Surrogate-model predictions

diamond, single Na interstitial immediately neighbouring the Cu_i defect / ML-predicted HSE06 (remark: shallow levels aren't counted) / +1/0 thermodynamic level below the CBM: 2.23 eV
ferroelectric orthorhombic HfO2, Mn_Hf-H_i pair / ML-estimated HSE06 (remark: shallow levels aren't counted) / CBM-referenced depth of ε(+2/+1): 4.99 eV
α-quartz SiO2, nearest-neighbor pair of a hydrogen interstitial and gallium on the oxygen site / estimated HSE06 (remark: shallow levels aren't counted) / +4/+2 level below the conduction band minimum: 6.89 eV
hexagonal La2O3, B_La-Mg_La pair / estimated HSE06 (remark: shallow levels aren't counted) / transition level below conduction band (+2/+1): 4.6 eV
monoclinic ZrO2 (P21/c), C atom at an interstitial site beside Mo in place of one Zr atom / surrogate HSE06 (remark: shallow levels aren't counted) / ε(+2/+1) measured down from the conduction band edge: 2.46 eV
zinc-blende GaAs, Ta_Ga-Li_i pair / estimated HSE06 (remark: shallow levels aren't counted) / +2/+1 level below the conduction band minimum: 0.81 eV
wurtzite GaN, nearest-neighbour configuration of Fe occupying one Ga site and an interstitial Ni atom / ML-predicted HSE06 (remark: shallow levels aren't counted) / distance of the +2/+1 level below the conduction band: 2.67 eV
2H-MoS2 (P63/mmc), interstitial Na atom with the Cu interstitial as its nearest neighbour / surrogate HSE06 (remark: shallow levels aren't counted) / depth of the +1/0 level below the CBM: 0.57 eV
cubic BN, single Fe interstitial in the first coordination shell of one C atom in place of a host B atom / ML-predicted HSE06 (remark: shallow levels aren't counted) / transition level below conduction band (0/-1): 0.77 eV
rock-salt MgO, In on Mg's site next to a vacancy of O / surrogate HSE06 (remark: shallow levels aren't counted) / depth of the +3/+2 level below the CBM: 4.75 eV